Rough figures, taken from calculations and perturbed at random

low quartz (SiO2), Al_{Si}-F_{i} complex by approximate HSE (remark: Al_Si–F_i(0) can rearrange into a lower defect; Al_Si–F_i can rearrange into a lower defect) → (0/+1) level relative to the valence band maximum -0.29 eV
HfZrO4 [Pc], W on Hf's site next to a vacancy of Zr, an ordered alloy by approximate HSE (remark: some electrons of W_Hf–v_Zr(-7) may be the host's own; W_Hf–v_Zr(-7) may not be converged; a level of W_Hf–v_Zr may be missing) → (-7/-4) level's depth below the conduction band minimum 0.42 eV
baddeleyite (ZrO2), Sc_{Zr}-Ti_{Zr} complex by approximate HSE → acceptor ionization energy (-1/0) 0.83 eV
InGaZnO4 [#10], Hf_{In}-Li_{Zn} complex, ordered alloy phase by approximate HSE → (0/+1) level relative to the valence band maximum 0.03 eV
GaN, Be_{Ga}-Be_{Ga} complex by approximate HSE → binding energy of the complex (> 0 is attractive) for neutral defects 0.64 eV
Ge, V_{Ge}-V_{Ge} complex by approximate HSE → binding energy of the complex (> 0 is attractive) for V_{Ge}′′ + V_{Ge}′′ → (V_{Ge}-V_{Ge})′′′′ 0.94 eV
monoclinic HfO2 [#14], N_{O}-Sr_{Hf} complex by approximate HSE → (+2/+3) level relative to the valence band maximum 1.29 eV
hexagonal BN, Al_{B}-Be_{B} complex by approximate HSE → acceptor ionization energy (-1/0) 1.34 eV